Surrogate-model predictions

Crystal  Space group  Case  Functional  Remark  Result
monoclinic ZrO2  -  first-neighbour pair formed by an interstitial K atom and substitutional Li on the Zr site  ML-estimated HSE06  shallow levels aren't counted  ε(0/-2) referenced to the valence band edge 1.52 eV
polar orthorhombic HfO2  -  first-neighbour pair formed by an extra F atom between lattice sites and Fe at an interstitial site  estimated HSE06  -  binding energy (positive if they attract) (F_i(-1) + Fe_i(-2) → F_i–Fe_i(-3)) 0.27 eV
InGaZnO4  P2/m  complex of the Li_Ga substitutional defect and P on the Zn sublattice at nearest-neighbour separation, an ordered alloy  ML-estimated HSE06  shallow levels aren't counted  transition level above valence band (+1/-1) 2.94 eV
rutile TiO2  -  mobile interstitial W in charge state +2  ML-estimated HSE06  -  rate-limiting migration barrier 1.66 eV
α-quartz SiO2  -  1NN complex of a single Na interstitial with one Mg atom in place of a host Si atom  estimated HSE06  -  binding energy of the complex formed via Mg_Si(-2) + Na_i(+1) → Mg_Si–Na_i(-1) 2.6 eV
4H-SiC  P63mc  extra Co atom between lattice sites next to F at an interstitial site  surrogate HSE06  shallow levels aren't counted  thermodynamic charge transition level (0/-1) from the valence band 2.93 eV
rutile SnO2  -  interstitial Cu next to interstitial H  ML-predicted HSE06  -  stabilization energy of the pair in Cu_i(+2) + H_i(+1) → Cu_i–H_i(+3) -0.59 eV
β-Ga2O3  -  one Ag atom in place of a host Ga atom adjacent to Li occupying one Ga site  estimated HSE06  shallow levels aren't counted  location of ε(-1/-2) above the valence band edge 2.07 eV